Machine-learning estimates, not calculations

Calculations on Ga_Au–V_Au pair in fcc Au with surrogate r2SCAN yield a rate-limiting migration barrier of 0.42 eV.